Estimates, from a fitted model

For each compound: ML-estimated tensile modulus [GPa]; ML-estimated Debye θ [kelvins]; ML-estimated melting point [kelvins]; ML-estimated volume per atom [Å³]; ML-estimated highest phonon frequency [cm^-1]
Co0.23Cr0.77In is 114, 290, 1143, 17.23, 230
titanium platinum aluminum carbide (Ti3Pt0.02Al1.08C1.8) is 291, 730, 2366, 12.99, 660
intermetallic Lu4Ga11 is 99, 240, 1224, 18.38, 220
MoSeO5 is 56, 300, 779, 14.14, 990
Y3PbN is 150, 310, 2097, 21.9, 390
Ti4AlC4N is 392, 840, 2576, 10.32, 760
MnGeP is 172, 450, 1102, 15.23, 390
R-3m BrOY is 62, 260, 1696, 20.5, 520
tantalum niobium boride (Ta0.2Nb0.8B2) (P6/mmm, No. 191) is 538, 780, 3253, 8.94, 830
Ce2Nb2Ge2MoO15 is 121, 400, 1636, 13.35, 960
TiN2O7 is 46.0, 350, 628, 12.23, 1600
Hf3GeC2 is 304, 440, 2913, 14.50, 630
Cd1.99Ni0.01Ge0.8Sn0.2 (Fm-3m, No. 225) is 61, 210, 682, 22.8, 170
lithium niobium gallium oxide (Li5Nb2Ga3O12) is 159, 540, 1517, 10.54, 810
YbBi2TaO7 is 151, 320, 1812, 13.78, 820
magnesium iron oxide (Mg0.1Fe0.9O0.97) is 149, 480, 1651, 10.24, 550
intermetallic Fe0.14Ni0.86 is 221, 460, 1627, 11.04, 300
intermetallic Al0.68Sn0.12Co6.32W0.88 is 252, 440, 1525, 11.64, 320
Fe3.35Ge0.65N0.95 is 186, 400, 1269, 10.88, 610
vanadium ruthenium oxide (VRu5O6) is 227, 470, 1558, 10.66, 640
LaTlS is 54, 180, 1493, 28.2, 240
Cs3Ta11H9N3 is 106, 240, 1316, 14.61, 1800
CSnTa2 is 222, 300, 2332, 15.37, 620
intermetallic Nb1.48Fe1.52 is 219, 400, 1821, 14.37, 290